We used a machine-learned model to estimate what the named method would give for every value below; these are not calculations or measurements. Some random noise has been added.

Q: What is the estimated r2SCAN segregation energy (minimum dopant energy over interface sites minus its energy within the semiconductor) for an extra vanadium atom between lattice sites at the interface between amorphous Y0.8Ta0.2O1.7 and SiGe3(001) (remark: an idealized interface; a learned potential made the glass)? A: -2.03 eV.
For the segregation energy (minimum dopant energy over interface sites minus its energy within the semiconductor) of a substitutional Te atom at the interface between Yb3Si5 and SiGe(001) (remark: an idealized interface), estimated r2SCAN yields -2.4 eV.
The table lists the estimated HSE06 neutral-pair binding energy (positive when the pair is more stable than its separate neutral parts) for the first-neighbour pair formed by Co at an interstitial site and Nb at an interstitial site in α-Al2O3 as about 1.08 eV.
We report the estimated r2SCAN interface segregation energy for substitutional C on the Ge site at the YSb/Ge(001) interface (remark: an idealized interface) as about -0.7 eV.
The work of separation after relaxation for Cu(111) on B-ended ZrB2(0001) (aluminium diboride structure) with F at a dose of 4.9e14 cm^-2 between them (remark: not checked against measurements), according to estimated r2SCAN, is about 1.4 J/m2.
In estimated r2SCAN, the impurity-modified work of separation associated with the Rh(001)/zircon-type ScPO4(100) stack with 11.4 Cl atoms per square nanometre between the layers (remark: not checked against measurements) is 0.1 J/m2.
The entry for a single Cl interstitial and one Zr atom in an interstitial position in adjacent positions in the BN (P63/mmc) lattice records the estimated HSE06 binding energy (energy released when two neutral defects form a neutral pair) as 4.50 eV.
The estimated HSE06 data give the defect-defect binding energy for a single C atom replacing Mo immediately neighbouring an adsorbed Cl atom in monolayer MoS2 (remark: all defects neutral) as about 1.6 eV.
Note that the estimated HSE06 defect binding energy (pair and separate parts all uncharged, positive means bound) for a pair of adjacent defects in anatase TiO2 comprising one Mn atom in an interstitial position and the Hf_Ti substitutional defect is 0.4 eV.
For one B atom in an interstitial position at the buried interface of Ir2Si-covered Si(111) (remark: an idealized interface), the interfacial segregation energy at the estimated r2SCAN level of theory is about -3.80 eV.
The value we adopt for the estimated HSE06 neutral-pair binding energy of the first-neighbour pair formed by Bi on the Ti sublattice and one Se atom in place of a host O atom in anatase TiO2 is 0.5 eV.
In the case of the Co_i defect sitting between the NiGe film and the Si(110) surface (remark: an idealized interface), the interface segregation energy (lowest-energy interface site minus semiconductor bulk site) from estimated r2SCAN is about -1.6 eV.
Estimated r2SCAN+rVV10 work of separation after relaxation for A-type sesquioxide-type La2O3(0001) covered first with a sheet density of 7.5e14 P atoms per cm² and then with Co(0001) (remark: this method failed a lab check: a work of adhesion's change between two substrates): about 0.83 J/m².
Based on estimated r2SCAN, the dopant segregation energy (best interface site relative to the semiconductor interior, negative if the interface is preferred) for an interface between Gd (hcp) and SiGe(110) containing the Ti_i defect (remark: an idealized interface) is estimated at about -3.8 eV.
